- crystalline Zr3TaC4 on amorphous Al2O3 with 7 O/nm² between them: ML-r²SCAN (remark: a learned potential made the glass; this method failed a lab check) WF_eff 4.15 eV
- Ti3Pd deposited on a-ZrO2: ML-r²SCAN (remark: a learned potential made the glass; this method failed a lab check) WF_eff 3.77 eV
- crystalline RuTi deposited on a-Al2O3: ML-r²SCAN (remark: a learned potential made the glass; this method failed a lab check) WF_eff 4.12 eV
- Os3Y deposited on a-Al2O3: ML-r²SCAN (remark: a learned potential made the glass; this method failed a lab check) WF_eff 3.60 eV
- AlPb on amorphous SiO2: ML-r²SCAN (remark: a learned potential made the glass; this method failed a lab check) WF_eff 3.98 eV
- crystalline IrNb on amorphous ZrO2 with 2 O/nm² between them: ML-r²SCAN (remark: a learned potential made the glass; this method failed a lab check) WF_eff 4.15 eV
- Pb3Pt deposited on a-ZrO2: ML-r²SCAN (remark: a learned potential made the glass; this method failed a lab check) WF_eff 4.13 eV
- Ba3Ti deposited on a-SiO2: ML-r²SCAN (remark: a learned potential made the glass; this method failed a lab check) WF_eff 2.82 eV
- IrPd deposited on a-ZrO2: ML-r²SCAN (remark: a learned potential made the glass; this method failed a lab check) WF_eff 4.77 eV
- largely disordered Ir3Sr deposited on a-HfO2, with 7 interfacial O atoms per nm²: ML-r²SCAN (remark: a learned potential made the glass; this method failed a lab check) WF_eff 4.57 eV
- Os3Al deposited on a-ZrO2: ML-r²SCAN (remark: a learned potential made the glass; this method failed a lab check) WF_eff 4.19 eV
- BeTl deposited on a-ZrO2: ML-r²SCAN (remark: a learned potential made the glass; this method failed a lab check) WF_eff 3.69 eV
- crystalline AlAu deposited on a-HfO2: ML-r²SCAN (remark: a learned potential made the glass; this method failed a lab check) WF_eff 3.72 eV
- crystalline Ti3SrN4 on amorphous ZrO2 with 4.5 O/nm² between them: ML-r²SCAN (remark: a learned potential made the glass; this method failed a lab check) WF_eff 4.26 eV
- AuCo deposited on a-SiO2: ML-r²SCAN (remark: a learned potential made the glass; this method failed a lab check) WF_eff 4.63 eV
- largely disordered Ni3Ta deposited on a-Al2O3, with 4.5 interfacial O atoms per nm²: ML-r²SCAN (remark: a learned potential made the glass; this method failed a lab check) WF_eff 4.58 eV